Values estimated by a neural network for real and hypothetical materials (not simulated directly):

crystal; symmetry; method; remark; minimum lattice thermal conductivity [W m⁻¹ K⁻¹]
Ni₃WO₆; R3; ML-r2SCAN+U; -; 1.50
Ca2Ir4GeSb3; Cmm2; ML-r²SCAN; probably metallic, and in good metals electrons carry most of the heat; 0.611
BaSr₂Zn₃; P4/mmm; ML-r²SCAN; probably metallic, and in good metals electrons carry most of the heat; 0.408
SrAlBi₂; P4/mmm; ML-r2SCAN+rVV10; probably metallic, and in good metals electrons carry most of the heat; 0.355
Ga₄CCa; P2/m; ML-r²SCAN; probably metallic, and in good metals electrons carry most of the heat; 0.87
Mn₈NbCd₄O₂₂; Pmc2₁; ML-r2SCAN+U; -; 1.57
Ca₂Ir₃Al₉; Cmcm; ML-r²SCAN; probably metallic, and in good metals electrons carry most of the heat; 1.10
ScVRh₆; P4/mmm; ML-r²SCAN; probably metallic, and in good metals electrons carry most of the heat; 1.27
Ta₂WMg; P4/mmm; ML-r²SCAN; probably metallic, and in good metals electrons carry most of the heat; 0.732
LiPdY2; Fm-3m; ML-r²SCAN; probably metallic, and in good metals electrons carry most of the heat; 0.594
LaMgPdZn₂; Imm2; ML-r²SCAN; probably metallic, and in good metals electrons carry most of the heat; 0.551
Zr₁₀Pd₃Sb₃; P6̄2m; ML-r²SCAN; probably metallic, and in good metals electrons carry most of the heat; 0.746
CaZrPd₆; P4/mmm; ML-r²SCAN; probably metallic, and in good metals electrons carry most of the heat; 0.818
Mg₄Rh₂AuAl; P6̄m2; ML-r²SCAN; probably metallic, and in good metals electrons carry most of the heat; 0.804
Zr₃NiRh₂; P4/mmm; ML-r²SCAN; probably metallic, and in good metals electrons carry most of the heat; 0.700
Sr₈PSe₃S₄; R3̄m; ML-r²SCAN; -; 0.604
ZnBF5; Cc; ML-r²SCAN; -; 0.724
C₁₀H₁₆Cl₄N₆Cu; P1̄; ML-r2SCAN+rVV10; -; 0.89
K2CeO2Cl4; P3m1; ML-r2SCAN+rVV10; -; 0.440
Sc₂SnTiN₄; P2/m; ML-r²SCAN; probably metallic, and in good metals electrons carry most of the heat; 1.87
Zn2InCuAu2; Cmmm; ML-r²SCAN; probably metallic, and in good metals electrons carry most of the heat; 0.556
La₁₅Ce₅B₁₆; Pnnm; ML-r²SCAN; probably metallic, and in good metals electrons carry most of the heat; 0.577
Li₄MgIn₈Ni₃Pd₄; P4/mmm; ML-r²SCAN; probably metallic, and in good metals electrons carry most of the heat; 0.727
Zr6FeCo3Ni4Bi8; Pm; ML-r²SCAN; probably metallic, and in good metals electrons carry most of the heat; 0.651
Ga16Hg4TeAs12P4S3; P-1; ML-r²SCAN; -; 0.661
Sr₁₄ZnCr₂N₁₄; R3; ML-r²SCAN; -; 0.819
Ag₂As; P4/nmm; ML-r²SCAN; probably metallic, and in good metals electrons carry most of the heat; 0.500
MgPtIrGa; F4̄3m; ML-r²SCAN; probably metallic, and in good metals electrons carry most of the heat; 0.747
Sc4TiAl5Ga6; P63/mmc; ML-r²SCAN; probably metallic, and in good metals electrons carry most of the heat; 1.11
Gd₄C₂F₅; Immm; ML-r²SCAN; probably metallic, and in good metals electrons carry most of the heat; 0.85
OsSeO₃; P2₁/m; ML-r2SCAN+rVV10; -; 0.732
V₂CoRh₉; P4/mbm; ML-r²SCAN; probably metallic, and in good metals electrons carry most of the heat; 1.35